We used a machine-learned model to estimate what the named method would give for every value below; these are not calculations or measurements. Some random noise has been added.

When an interface holding F at 0.29 monolayer coverage between TiN(001) and Si₂N₂O(110) (sinoite type) (remark: this method failed its lab check) is treated with ML-predicted r²SCAN+rVV10, the relaxed separation work is about 0.9 J m-2.
Within ML-predicted hybrid DFT (HSE06), the complex binding energy (energy cost of separating the pair) for neutral pair from neutral constituents for the F-Sc pair (F$_{\mathrm{Ge}}$–Sc$_{\mathrm{Ge}}$) in zinc-blende GeSi (alloy in an ordered configuration) comes to 2.46 eV.
[ML-predicted hybrid DFT (HSE06)] The E_bind (neutral pair from neutral constituents, positive = bound) for Cl on Si's site next to interstitial Zn in diamond cubic Si (Fd-3m) is about 2.18 eV.
Here the interface segregation energy (lowest-energy interface site minus semiconductor bulk site) for the Sn-on-Si substitution at an interface site in the NiGa (CsCl type)/SiGe(110) stack (remark: an idealized interface) is given by ML-predicted DFT (r2SCAN) as -0.2 eV.
Estimated relaxed adhesion energy (work per area to split the interface, minimized over which surface keeps the impurity) for the Ir(111)/VN(001) (rock salt type) boundary decorated with B at a coverage of 0.43 ML (remark: not checked against measurements) (ML-predicted DFT (r2SCAN)): 2.05 J m-2.
The value we adopt for the ML-predicted hybrid DFT (HSE06) association energy (neutral defects, positive means attraction) of Zr on Mg's site next to interstitial Pd in MgO (Fm-3m) is 2.1 eV.
ML-predicted DFT (r2SCAN) relaxed work of separation (cost per unit area of detaching the film, with the impurity on the more favourable face) for the interface between CuPd(110) and In₂O₃(110) (bixbyite structure) containing N at 8.3 atoms per nm² (remark: not checked against measurements): about 0.3 J m-2.
In the case of the Pd(111)/ZrO₂(101) (tetragonal zirconia structure) stack with S at a dose of 1.1e15 cm^-2 between the layers (remark: this method failed a lab check: a work of adhesion's change between two substrates), the relaxed film-substrate work of separation from ML-predicted r²SCAN+rVV10 is about 0.6 J m-2.
Going by ML-predicted DFT (r2SCAN), the best-site segregation energy for the PdSn₄/Si(110) heterointerface hosting the Zr_i defect (remark: an idealized interface) should be -2.2 eV.
For a single Co interstitial at the boundary between Ge(110) and a film of Sc (remark: an idealized interface), the segregation energy per atom (most stable interface position minus a position inside the semiconductor) expected from ML-predicted DFT (r2SCAN) is about -1.5 eV.
The short answer is that the ML-predicted hybrid DFT (HSE06) binding energy (positive if they attract) (between neutral defects) for a Se atom occupying a Si lattice site neighboring a Cu interstitial in zincblende Si0.5Ge0.5 (modeled as an ordered alloy) is 0.4 eV.
This section concerns Cl at an interstitial site at the interface of Si(111) with an overlayer of TiB₂ (remark: an idealized interface), whose segregation energy (energy change on moving the dopant from inside the semiconductor to its most stable interface site) in ML-predicted DFT (r2SCAN) is -1.4 eV.
According to ML-predicted DFT (r2SCAN), the segregation energy per atom (most stable interface position minus a position inside the semiconductor) for Zn at a site normally held by Si placed at the Mo-on-Si(111) interface (remark: an idealized interface) equals -1.84 eV.
Q: What is the ML-predicted hybrid DFT (HSE06) binding energy (positive if they attract) (between neutral defects) for Au on Ge's site next to interstitial Mo in diamond-cubic Ge (Fd-3m)? A: 1.57 eV.
The ML-predicted DFT (r2SCAN) segregation energy (dopant energy at the best interface site minus that inside the semiconductor) for Be at a site normally held by Si at the Si(111) face beneath a layer of Lu (remark: an idealized interface) is -1.6 eV.
